formula & symmetry & method & lowest plasmon [eV] \\
\hline
Al₁₀Zn₂Fe₁₁Ni intermetallic & Pbcm & ML-r2SCAN meta-GGA & 18.2 \\
YbZnAl & P-62m & ML-r2SCAN meta-GGA & 13.2 \\
SrAg₂FeZn intermetallic & I4mm & ML-r2SCAN meta-GGA & 9.5 \\
TiMn₂AuC₂ (titanium manganese gold carbide) & P6₃/mmc & ML-r2SCAN meta-GGA & 12.1 \\
Al4P3Se & Cmmm & ML-r2SCAN+rVV10 & 4.8 \\
Ca₂Al₃Si₂Ni₉Ge₂ & R3 & ML-r2SCAN meta-GGA & 16.3 \\
SrYZn₄ intermetallic & P6/mmm & ML-r2SCAN meta-GGA & 11.8 \\
Y₂Ti₃Nb₃Fe₈Rh₈ & Pnma & ML-r2SCAN meta-GGA & 11.4 \\